Rough figures, taken from calculations and perturbed at random.

What does approximate HSE give for the metastable trap depth Ec − Et (−/2−) of N on O's site next to Sc on Hf's site in monoclinic HfO2 (P21/c)? about 4.10 eV.
For Mg substituting for Al paired with N substituting for O (MgAl–NO) in rhombohedral lanthanum aluminium oxide (R3̄c) (remark: Mg_Al–N_O(+1) has rearranged away from the named sites; the host may rearrange around Mg_Al–N_O(+1); Mg_Al–N_O(0) is lower with its parts further apart), approximate HSE gives the metastable trap depth Ec − Et (+/0) as about 3.7 eV.
In the case of an interstitial H atom (Hᵢ) in cubic yttrium sesquioxide, the metastable trap depth Ec − Et (+/0) from approximate HSE is 0.45 eV.
Entry for C substituting for O paired with Mg substituting for Hf (CO–MgHf) in orthorhombic hafnium(IV) oxide (Pca2₁): approximate HSE metastable trap depth Ec − Et (3+/2+) = about 4.49 eV.
The metastable trap depth Ec − Et (−/2−) that approximate HSE assigns to Sc substituting for Hf paired with Sc substituting for Hf (ScHf–ScHf) in o-hafnium(IV) oxide (Pca2₁) is 5.4 eV.
For Ti vacancy in anatase TiO2 (I41/amd) (remark: the host may rearrange around v_Ti(0)), the approximate HSE metastable trap depth Ec − Et (0/−) is about 1.82 eV.
Density functional theory with approximate HSE puts the metastable trap depth Ec − Et (3+/2+) for C substituting for O paired with an O vacancy (CO–VO) in monoclinic hafnium(IV) oxide at 2.09 eV.
We report the approximate HSE metastable trap depth Ec − Et (+/0) for Be substituting for Si paired with F substituting for C (BeSi–FC) in 4H-carborundum as about 0.82 eV.
[approximate HSE] The metastable trap depth Ec − Et (−/2−) for Mg substituting for Zr (MgZr) in monoclinic zirconium(IV) oxide (P2₁/c) is about 4.0 eV.
When C substituting for O paired with La substituting for Hf (CO–LaHf) in monoclinic hafnium(IV) oxide (P2₁/c) (remark: the host may rearrange around C_O–La_Hf(+5); C_O–La_Hf(+5) may not be converged) is treated with approximate HSE, the metastable trap depth Ec − Et (5+/4+) is about 2.26 eV.
As for In substituting for Hf paired with Sr substituting for Hf (InHf–SrHf) in monoclinic hafnium(IV) oxide (remark: the host may rearrange around In_Hf–Sr_Hf(-1)), the metastable trap depth Ec − Et (−/2−) with approximate HSE comes out at about 4.20 eV.
